Learned estimates of DFT results for materials that may not exist (not simulated directly):

NbIr on top of diamond(110) by ML-r2SCAN with HSE06 band edges (remark: this method failed a lab check) => electron barrier height 4.3 eV
YC2 on top of Si(110) by ML-r2SCAN with HSE06 band edges (remark: this method failed a lab check) => electron barrier height 0.5 eV
PdAs2 on top of AlP(001) by ML-r2SCAN with HSE06 band edges (remark: this method failed a lab check) => electron barrier height 0.9 eV
PdAs2 on AlN(0001) by ML-r2SCAN with HSE06 band edges (remark: this method failed a lab check) => electron barrier height 2.2 eV
LaIr2 on top of AlGaN2(0001) by ML-r2SCAN with HSE06 band edges (remark: this method failed a lab check) => electron barrier height 1.2 eV
YPt2 on top of 3C-SiC(001) by ML-r2SCAN with HSE06 band edges (remark: this method failed a lab check) => electron barrier height 0.7 eV
TiSe on top of Si(111) by ML-r2SCAN with HSE06 band edges (remark: this method failed a lab check) => electron barrier height 0.4 eV
Er3Si5 on top of GaN(10-10) by ML-r2SCAN with HSE06 band edges (remark: this method failed a lab check; 4f levels left out) => electron barrier height 0.7 eV
CoSb on top of Si(001) by ML-r2SCAN with HSE06 band edges (remark: this method failed a lab check) => electron barrier height 0.5 eV
IrSi on top of ZnO(000-1) by ML-r2SCAN with HSE06 band edges (remark: this method failed a lab check) => electron barrier height 0.2 eV
Mo3Ge on top of GaAs(110) by ML-r2SCAN with HSE06 band edges (remark: this method failed a lab check) => electron barrier height 0.6 eV
TiAl3 on top of Si(001), with Au segregated at the interface by ML-r2SCAN with HSE06 band edges (remark: this method failed a lab check) => electron barrier height 0.4 eV
AuGa on top of 4H-SiC(000-1) by ML-r2SCAN with HSE06 band edges (remark: this method failed a lab check) => electron barrier height 2.3 eV
YAu on top of Ga2AsP(001) by ML-r2SCAN with HSE06 band edges (remark: this method failed a lab check) => electron barrier height 0.7 eV
FeNi3 on top of 4H-SiC(0001) by ML-r2SCAN with HSE06 band edges (remark: this method failed a lab check) => electron barrier height 1.6 eV
Ru2P on top of SiGe(110) by ML-r2SCAN with HSE06 band edges (remark: this method failed a lab check) => electron barrier height 0.6 eV
ScAs on top of InAlAs2(110) by ML-r2SCAN with HSE06 band edges (remark: this method failed a lab check) => electron barrier height 0.7 eV
ReO3 on top of diamond(110) by ML-r2SCAN with HSE06 band edges (remark: this method failed a lab check) => electron barrier height 3.6 eV
PtSn2 on top of GaN(10-10) by ML-r2SCAN with HSE06 band edges (remark: this method failed a lab check) => electron barrier height 1.2 eV
TiRu on top of 4H-SiC(0001) by ML-r2SCAN with HSE06 band edges (remark: this method failed a lab check) => electron barrier height 1.3 eV
Mg2La on top of ZnO(0001) by ML-r2SCAN with HSE06 band edges (remark: this method failed a lab check) => electron barrier height -0.2 eV
LaPd5 on top of β-Ga2O3(100) by ML-r2SCAN with HSE06 band edges (remark: this method failed a lab check) => electron barrier height 0.4 eV
NbPd3 on top of α-Ga2O3(0001) by ML-r2SCAN with HSE06 band edges (remark: this method failed a lab check) => electron barrier height 0.8 eV
Ti2Pd3 on GaN(0001) by ML-r2SCAN with HSE06 band edges (remark: this method failed a lab check) => electron barrier height 0.6 eV